A fitted model's guesses for known or invented materials (not first-principles results).

triclinic GaAg9S6 [P1, #1] / ML-HSEsol (remark: without LO-TO splitting) / highest zone-center phonon: 360 cm-1
cubic ordered In0.5Al0.5F3 [Fm-3m, #225] / ML-DFT (r2SCAN) (remark: without LO-TO splitting) / highest zone-center phonon: 705 cm-1
hexagonal Mg2Th [P6_3/mmc, #194] / ML-DFT (r2SCAN) (remark: without LO-TO splitting) / highest zone-center phonon: 293 cm-1
trigonal SnOHBr [P3m1, #156] / ML-r²SCAN+rVV10 (remark: without LO-TO splitting) / highest zone-center phonon: 3459 cm-1
orthorhombic C5H4ClN3O2 [Pnma, #62] / ML-DFT (r2SCAN) (remark: without LO-TO splitting) / highest zone-center phonon: 3131 cm-1
Na3SbO3 [P213] / ML-DFT (r2SCAN) (remark: without LO-TO splitting) / highest zone-center phonon: 697 cm-1
GaPa3N6 [Cmc21] / ML-r²SCANh (remark: without LO-TO splitting) / highest zone-center phonon: 726 cm-1
monoclinic SrKBO3 [C2/c, #15] / ML-r²SCAN0 (remark: without LO-TO splitting) / highest zone-center phonon: 1325 cm-1
rhombohedral UTh3N6 [R-3, #148] / ML-DFT (r2SCAN) (remark: without LO-TO splitting) / highest zone-center phonon: 688 cm-1
cubic MgCaO2 [Fd-3m, #227] / ML-DFT (r2SCAN) (remark: without LO-TO splitting) / highest zone-center phonon: 539 cm-1
tetragonal Sr6Si3C2O16 [I4/m, #87] / ML-r²SCANh (remark: without LO-TO splitting) / highest zone-center phonon: 1384 cm-1
triclinic Ni3CuTe4O12 [P-1, #2] / ML-DFT (r2SCAN) (remark: without LO-TO splitting) / highest zone-center phonon: 756 cm-1